Machine-learning estimates, not calculations

According to surrogate HSE06, substitutional Mg on the Si sublattice paired with a F_i interstitial in 4H-SiC (remark: shallow levels aren't counted) has a position of the +1/0 level above the VBM of 0.52 eV.

According to ML-HSE06, a single Y atom replacing Zr as a nearest neighbour of Be on the Hf sublattice in HfZrO4 (Pc) (an ordered alloy) has a binding energy of the 0 complex of 1.18 eV.

At the estimated HSE06 level, the first-neighbour pair formed by Sc at a site normally held by Zr and As occupying one O site in monoclinic ZrO2 shows a binding energy of the pair in charge state +4 of 1.69 eV.

According to ML-estimated HSE06, a Li_i interstitial beside interstitial H in α-Al2O3 (remark: shallow levels aren't counted) has a location of ε(+2/0) above the valence band edge of 4.89 eV.

At the estimated HSE06 level, the Be-on-Hf substitution next to Si occupying one Hf site in monoclinic HfO2 (P21/c) shows a binding energy associated with Be_Hf(+1) + Si_Hf(+1) → Be_Hf–Si_Hf(+2) of 1.02 eV.

According to estimated HSE06, a nearest-neighbor pair of Pd at a Si site and Ge at a Si site in diamond cubic Si (Fd-3m) (remark: shallow levels aren't counted) has a ε(0/-1) above the valence band maximum of 0.94 eV.

According to ML-HSE06, the nearest-neighbour configuration of an empty N lattice site and Hf on the Ga sublattice in wurtzite GaN has a binding energy associated with Hf_Ga(+1) + v_N(+1) → Hf_Ga–v_N(+2) of -0.57 eV.